Rough figures, taken from calculations and perturbed at random.

Using approximate r2SCAN, we find that the ΔE relative to the closest pair (lowest found, q = +1, d = 4.56 Å) for the vacancy-strontium pair (V_O–Sr_La) in rhombohedral lanthanum aluminate (R-3c) is about 0.2 eV.
Going by approximate r2SCAN, the interfacial segregation energy relative to bulk Si0.25Ge0.75 for lead replacing germanium or silicon at the interface between the Ge layer and the Si0.25Ge0.75(001) substrate (at a coverage of 0.79 × 10¹⁴ atoms cm⁻²) (remark: the alloy is an ordered stand-in) should be about 0.0 eV.
The VBM of ZnSe relative to Zn0.5625Cd0.4375S for zinc selenide/ZnxCd1−xS (x = 0.5625), (001) orientation, at the in-plane lattice constant of ZnSe, according to approximate HSE06 + spin-orbit coupling, is about 0.66 eV.
Property: E_seg (from bulk Si); system: the Si0.5Ge0.5/Si(110) interface containing Cu interstitials (at a coverage of 0.6 × 10¹⁴ atoms cm⁻²) (remark: the alloy is an ordered stand-in); approximate r2SCAN value: about 0.11 eV.
The approximate HSE06 data give the migration barrier within the (0 0 1) plane for diffusion of interstitial fluorine in bulk 2H-tungsten disulfide (P6_3/mmc, q = -1) (remark: r2SCAN's barrier changed by -0.12 eV from the smaller supercell to the larger, so it may not be converged in the cell's size) as 1.43 eV.
The approximate HSE06 functional places the interfacial segregation energy relative to bulk Si0.75Ge0.25 for B_Ge or B_Si at the interface between Si and the Si0.75Ge0.25(001) substrate (at a coverage of 1.66 × 10¹⁴ atoms cm⁻²) (remark: the alloy is an ordered stand-in) at about 0.1 eV.
